Estimates, from a fitted model

For each compound: ML-estimated melting temperature [K]; ML-estimated formation enthalpy [eV atom⁻¹]
sodium yttrium copper selenide NaY3CuSe4 is 1549, -1.6
NI is 346, 0.57
rubidium europium fluoride Rb3Eu2F9 is 1160, -3.6
tantalum iodide TaI5 is 659, -0.47
sodium rubidium indium fluoride NaRb2InF6 is 1328, -3.0
LiCe3GaSiGe3 is 1513, -0.78
F2 is 78.0, -0.22
cobalt nickel tin sulfide Co2.03Ni0.97Sn2S2 is 1126, -0.41
rubidium terbium fluoride Rb3TbF6 is 1274, -3.5
lutetium copper carbide LuCuC2 is 1790, -0.23
Zn3Si4O11 is 1463, -2.7
Ti1.04P1.96 is 1622, -0.9
Cs1.2Rb0.8 intermetallic (space group Im-3m) is 321, -0.06
IrMnSi is 1695, -0.58
LaIr is 1787, -0.65
praseodymium erbium oxide PrErO3 is 2410, -3.8